# Output of a DFT surrogate (not first-principles results)

* monoclinic CsGeS$_4$Y (P2$_1$): ML-r²SCAN maximum squared thickness-shear coupling factor 0.3 %
* tetragonal ZnP$_4$ (zinc phosphide) (P4$_1$2$_1$2): ML-r2SCAN+rVV10 and r2SCAN maximum squared thickness-shear coupling factor 0.4 %
* monoclinic CdLi$_2$O$_2$Se$_2$Si (C2): ML-r²SCAN maximum squared thickness-shear coupling factor 5.4 %
* tetragonal ordered Mg$_{0.5}$Hg$_{0.25}$Cd$_{0.25}$Se (I$\bar{4}$2m): ML-r2SCAN+rVV10 and r2SCAN maximum squared thickness-shear coupling factor 3.6 %
* orthorhombic CaMo$_2$Se$_6$ (calcium molybdenum selenide) (Pmn2$_1$): ML-r2SCAN+U and HSE06 maximum squared thickness-shear coupling factor 3.5 %
* hexagonal La$_3$AuSnS$_7$ (lanthanum gold tin sulfide) (P6$_3$): ML-r²SCAN maximum squared thickness-shear coupling factor 8.2 %
* monoclinic ordered CdGeAs$_{1.5}$P$_{0.5}$ (C2): ML-r²SCAN maximum squared thickness-shear coupling factor 0.1 %
* orthorhombic CrH$_3$NaO$_5$ (Pna2$_1$): ML-r²SCAN maximum squared thickness-shear coupling factor 3.0 %
* tetragonal In$_2$Mg$_2$O$_{12}$Ti$_4$Zn (P4$_1$22): ML-r²SCAN maximum squared thickness-shear coupling factor 0.1 %
* Sr3Al3SbSi2O14 (P321): ML-r²SCAN maximum squared thickness-shear coupling factor 4.1 %
* orthorhombic AlFeH$_2$O$_4$ (Pmn2$_1$): ML-r²SCAN maximum squared thickness-shear coupling factor 3.4 %
* triclinic AlInSTe$_3$Zn (P1): ML-r2SCAN+rVV10 and r2SCAN maximum squared thickness-shear coupling factor 1.1 %
* monoclinic AsRuS (P2$_1$): ML-r2SCAN+rVV10 and PBEsol+U maximum squared thickness-shear coupling factor 0.2 %
* monoclinic Be$_5$Cd$_3$HgSe$_9$ (beryllium cadmium mercury selenide) (C2): ML-r2SCAN+rVV10 and r2SCAN maximum squared thickness-shear coupling factor 0.7 %
* monoclinic Ag$_4$BeSe$_7$Si$_2$ (Cc): ML-r²SCAN maximum squared thickness-shear coupling factor 3.5 %
* orthorhombic Al$_3$BTe$_6$ (Cmc2$_1$): ML-r²SCAN maximum squared thickness-shear coupling factor 0.6 %
* orthorhombic F$_3$IZn$_2$ (C222$_1$): ML-r²SCAN maximum squared thickness-shear coupling factor 0.9 %
* tetragonal intermetallic CdBi$_2$ (I4$_1$22): ML-r2SCAN+rVV10 and r2SCAN maximum squared thickness-shear coupling factor 0.1 %
* monoclinic ordered Bi$_2$TeSe$_{0.8}$S$_{1.2}$ (Cm): ML-r²SCAN maximum squared thickness-shear coupling factor 0.4 %
* tetragonal CdSc$_2$O$_4$ (cadmium scandium oxide) (P4$_1$22): ML-r²SCAN maximum squared thickness-shear coupling factor 0.0 %
* NiZn4O5 (P3m1): ML-r²SCAN maximum squared thickness-shear coupling factor 13.4 %
* Sr4PbSe5 (I4): ML-r2SCAN+rVV10 and r2SCAN maximum squared thickness-shear coupling factor 0.7 %
* Mn3Al7O13H (R3c): ML-r2SCAN+U and HSE06 maximum squared thickness-shear coupling factor 0.5 %
* monoclinic O$_7$Si$_2$ZnZr (C2): ML-r²SCAN maximum squared thickness-shear coupling factor 9.4 %